Estimated by a model fitted to DFT

Ru(0001)/HoS(100) was studied in surrogate r2SCAN+rVV10, where its W$_{sep}$ equals 2.43 J m⁻². HfSiS(001)/CdCN$_2$(01$\bar{1}$2) was studied in surrogate r2SCAN+rVV10 (remark: this method failed a lab check: work of separation), where its W$_{sep}$ equals 0.69 J m⁻². FePt(100)/SrTl(100) was studied in surrogate r2SCAN+rVV10, where its W$_{sep}$ equals 2.61 J m⁻². Within surrogate r2SCAN+rVV10, SmSI(0001)/GaAs(111)B is found to have a W$_{sep}$ of 0.2 J m⁻². Within surrogate r2SCAN+rVV10, Hf$_3$Ge(110)/CaF$_2$(110) (remark: this method failed a lab check: work of separation) is found to have a W$_{sep}$ of 1.28 J m⁻². Within surrogate r2SCAN+rVV10, Ta$_2$Si(112)/Y$_2$C(10$\bar{1}$4) is found to have a W$_{sep}$ of 2.55 J m⁻². Within surrogate r2SCAN+rVV10, Hf(0001) on TaN-ended Ta2N(11−21) (ε-Fe2N structure) (remark: this method has passed no lab check, and failed one on pairs that react) is found to have a W$_{sep}$ of 4.55 J m⁻². Within surrogate r2SCAN+rVV10, WC(10$\bar{1}$1)/ZrB$_{12}$(100) is found to have a W$_{sep}$ of 4.59 J m⁻². MgCl$_2$(0001)/BaGeF$_6$(11$\bar{2}$0) was studied in surrogate r2SCAN+rVV10, where its W$_{sep}$ equals 0.17 J m⁻². Within surrogate r2SCAN+rVV10, Nb$_6$C$_5$(11$\bar{1}$)/CuMnAs(100) is found to have a W$_{sep}$ of 2.76 J m⁻². Within surrogate r2SCAN+rVV10, C2/m HgCdO2(11-1) on F-43m CdTe(110) is found to have a W$_{sep}$ of 0.74 J m⁻². Within surrogate r2SCAN+rVV10, ZrB$_{12}$(100)/SrTiN$_2$(001) (remark: this method failed a lab check: work of separation) is found to have a W$_{sep}$ of 2.54 J m⁻². Tl(0001) on top of WB(112) was studied in surrogate r2SCAN+rVV10 (remark: this method has passed no lab check, and failed one on pairs that react), where its W$_{sep}$ equals 1.49 J m⁻². W$_2$C(111)/Nb$_5$Se$_4$(110) was studied in surrogate r2SCAN+rVV10, where its W$_{sep}$ equals 2.59 J m⁻². P42/mnm MgH2(101) on Fd-3m Ge(111) was studied in surrogate r2SCAN+rVV10, where its W$_{sep}$ equals 1.06 J m⁻². CuZn(110) on ReB2(10−10) (rhenium diboride structure) was studied in surrogate r2SCAN+rVV10 (remark: this method has passed no lab check, and failed one on pairs that react), where its W$_{sep}$ equals 3.82 J m⁻². Within surrogate r2SCAN+rVV10, I4/mcm Fe2B(101) on Pnma NiSi(011) is found to have a W$_{sep}$ of 4.17 J m⁻². LaOBr(001)/CuRhO$_2$(01$\bar{1}$2) was studied in surrogate r2SCAN+rVV10, where its W$_{sep}$ equals 0.6 J m⁻². Zr$_9$S$_2$(001)/TiSe(10$\bar{1}$0) was studied in surrogate r2SCAN+rVV10, where its W$_{sep}$ equals 2.38 J m⁻². Within surrogate r2SCAN+rVV10, TiB(001)/RbCaF$_3$(110) (remark: this method failed a lab check: work of separation) is found to have a W$_{sep}$ of 1.38 J m⁻². Sc$_2$S$_3$(001)/LiB$_3$O$_5$(100) was studied in surrogate r2SCAN+rVV10, where its W$_{sep}$ equals 1.02 J m⁻². LuPd(110)/YZn(110) was studied in surrogate r2SCAN+rVV10, where its W$_{sep}$ equals 2.72 J m⁻². AuSn$_4$(001)/Ni$_3$Si(100) was studied in surrogate r2SCAN+rVV10, where its W$_{sep}$ equals 2.93 J m⁻². PtSn(10$\bar{1}$0)/CrSb(0001) was studied in surrogate r2SCAN+rVV10, where its W$_{sep}$ equals 1.73 J m⁻². Within surrogate r2SCAN+rVV10, VP(10$\bar{1}$0)/Ta$_2$C(0001) is found to have a W$_{sep}$ of 4.03 J m⁻². Im-3m Nb(110) on Pm-3n Nb3Sn(110) was studied in surrogate r2SCAN+rVV10, where its W$_{sep}$ equals 4.33 J m⁻². Within surrogate r2SCAN+rVV10, LaNi$_2$(100)/WS$_2$(0001) (remark: this method failed a lab check: work of separation) is found to have a W$_{sep}$ of 1.17 J m⁻². Pm-3m FeCo(110) on I4mm Pb2ZrTiO6(110) [perovskite (100)] was studied in surrogate r2SCAN+rVV10 (remark: this method failed a lab check: work of separation), where its W$_{sep}$ equals 1.59 J m⁻². Within surrogate r2SCAN+rVV10, P4/mbm Nb3B2(100) on I41/amd HfSiO4(100) (remark: this method failed a lab check: work of separation) is found to have a W$_{sep}$ of 2.02 J m⁻². Within surrogate r2SCAN+rVV10, Pd$_2$Si(0001)/MgPd(110) is found to have a W$_{sep}$ of 2.71 J m⁻². hexagonal C(0001)/Ta$_2$C(10$\bar{1}$0) was studied in surrogate r2SCAN+rVV10, where its W$_{sep}$ equals 1.77 J m⁻². Within surrogate r2SCAN+rVV10, In(001)/bcc W(110) is found to have a W$_{sep}$ of 2.79 J m⁻².